Estimated by a model fitted to DFT

{"formula": "MgV2O6(10-1) (C2/m) deposited on BN(110) (F-43m)", "xc": "ML-estimated r2SCAN+rVV10", "interface separation energy [J m-2]": 0.9}
{"formula": "Ir(001) in contact with RuB2(210)", "xc": "ML-estimated r2SCAN+rVV10", "remark": "this method has passed no lab check, and failed one on pairs that react", "work of interfacial separation per unit area [J m-2]": 4.6}
{"formula": "CoGe2(110) (Cmce) deposited on HfO2(111) (Fm-3m)", "xc": "ML-estimated r2SCAN+rVV10", "remark": "this method failed a lab check: work of separation", "interface separation energy [J m-2]": 1}
{"formula": "Sc(0001) in contact with corundum-type Al2O3(11−20)", "xc": "ML-estimated r2SCAN+rVV10", "remark": "this method failed a lab check: a work of adhesion's change between two substrates", "work of interfacial separation per unit area [J m-2]": 2.3}
{"formula": "Pb(111) (Fm-3m) deposited on SrPd5(11-21) (P6/mmm)", "xc": "ML-estimated r2SCAN+rVV10", "interface separation energy [J m-2]": 2.3}
{"formula": "RbLaSe2(10-14) (R-3m) deposited on AgLaOS(001) (P4/nmm)", "xc": "ML-estimated r2SCAN+rVV10", "interface separation energy [J m-2]": 1}
{"formula": "P6/mmm NdGa2(10-12) on I-42d AgGaSe2(110)", "xc": "ML-estimated r2SCAN+rVV10", "remark": "this method failed a lab check: work of separation", "interface separation energy [J m-2]": 1.7}
{"formula": "Ti5Se4(100) (I4/m) deposited on ZrRh3(100) (Pm-3m)", "xc": "ML-estimated r2SCAN+rVV10", "interface separation energy [J m-2]": 2.6}
{"formula": "Fddd TiSi2(001) on Pnma SrCaGe(001)", "xc": "ML-estimated r2SCAN+rVV10", "remark": "this method failed a lab check: work of separation", "interface separation energy [J m-2]": 1.4}
{"formula": "Au(100) (Fm-3m) deposited on MnIr(112) (P4/mmm)", "xc": "ML-estimated r2SCAN+rVV10", "interface separation energy [J m-2]": 3.3}
{"formula": "Nb3Si2(100) (P4/mbm) deposited on PtCoO2(11-20) (R-3m)", "xc": "ML-estimated r2SCAN+rVV10", "interface separation energy [J m-2]": 3.9}
{"formula": "HoAs(100) (Fm-3m) deposited on Nb2B3(010) (Cmcm)", "xc": "ML-estimated r2SCAN+rVV10", "interface separation energy [J m-2]": 2.3}
{"formula": "V3Sn(100) (Pm-3n) deposited on IrO2(110) (P4_2/mnm)", "xc": "ML-estimated r2SCAN+rVV10", "interface separation energy [J m-2]": 4.4}
{"formula": "I4/mcm Zr2Ni(101) on Pnma ZrPtGe(001)", "xc": "ML-estimated r2SCAN+rVV10", "interface separation energy [J m-2]": 4.1}
{"formula": "PtIn2(110) (Fm-3m) deposited on ZrTe(10-11) (P-6m2)", "xc": "ML-estimated r2SCAN+rVV10", "interface separation energy [J m-2]": 1.9}
{"formula": "Pa-3 PtP2(110) on Pnma Sb2Se3(100)", "xc": "ML-estimated r2SCAN+rVV10", "interface separation energy [J m-2]": 0.8}